Surrogate-model predictions

{"compound": "monoclinic hafnium oxide", "space_group": "P2₁/c", "system": "pair made of beryllium replacing hafnium and phosphorus replacing hafnium (BeHf–PHf)", "method": "ML-predicted HSE06", "remark": "shallow levels aren't counted", "(5-/3-) charge transition level above the VBM [eV]": 5.48}